According to ML-r²SCAN+rVV10, the cubic cesium hydride (110)/cubic strontium titanate (110) interface (remark: this method failed a lab check) has a work of separation of 0.77 J/m². According to ML-r²SCAN+rVV10, the cubic radium(110)/cubic magnesium oxide (100) interface (remark: this method failed a lab check) has a work of separation of 0.24 J/m². At the ML-r²SCAN+rVV10 level, Pm-3m HoMg(111) on P4/nmm SrHBr(001) (remark: this method failed a lab check) shows a work of separation of 0.41 J/m². At the ML-r²SCAN+rVV10 level, the monoclinic zirconium tritelluride (001)/cubic gallium arsenide (110) interface, coincidence cell 3 (remark: this method failed a lab check) shows a work of separation of 0.29 J/m². At the ML-r²SCAN+rVV10 level, the cubic magnesium oxide (100)/hexagonal InGaO$_3$(11$\bar{2}$0) interface (remark: this method failed a lab check) shows a work of separation of 1.14 J/m². According to ML-r²SCAN+rVV10, the orthorhombic SrCaSn(101)/orthorhombic dicalcium silicide (100) interface (remark: this method failed a lab check) has a work of separation of 1.33 J/m². According to ML-r²SCAN+rVV10, the hexagonal sodium antimonide (0001)/cubic indium phosphide (110) interface (remark: this method failed a lab check) has a work of separation of 0.55 J/m². According to ML-r²SCAN+rVV10, the tetragonal strontium orthotitanate (001)/tetragonal manganese dioxide (100) interface (remark: this method failed a lab check) has a work of separation of 0.72 J/m². At the ML-r²SCAN+rVV10 level, the cubic calcium oxide (100)/rhombohedral RbSmS$_2$(10$\bar{1}$4) interface (remark: this method failed a lab check) shows a work of separation of 0.60 J/m². At the ML-r²SCAN+rVV10 level, the orthorhombic calcium titanate (100)/rhombohedral Ge$_4$As$_2$Te$_7$(0001) interface (remark: this method failed a lab check) shows a work of separation of 0.32 J/m². At the ML-r²SCAN+rVV10 level, the hexagonal Ta$_2$AlC(0001)/rhombohedral strontium nitride bromide (0001) interface (remark: this method failed a lab check) shows a work of separation of 0.85 J/m². According to ML-r²SCAN+rVV10, the cubic zinc sulfide (110)/cubic cobalt aluminate (100) interface (remark: this method failed a lab check) has a work of separation of 1.56 J/m². At the ML-r²SCAN+rVV10 level, C2/c Nb2O5(100) on Pm-3m Ba3SnO(100) (remark: this method failed a lab check) shows a work of separation of 1.71 J/m². According to ML-r²SCAN+rVV10, Fd-3m ScNi2(100) on I4/mcm Ta2B(001) (remark: this method failed a lab check) has a work of separation of 4.72 J/m². At the ML-r²SCAN+rVV10 level, the hexagonal trititanium aluminide (0001)/hexagonal palladium silicide (11$\bar{2}$1) interface (remark: this method failed a lab check) shows a work of separation of 4.03 J/m². At the ML-r²SCAN+rVV10 level, the hexagonal osmium(0001)/cubic calcium sulfide (100) interface (remark: this method failed a lab check) shows a work of separation of 1.28 J/m².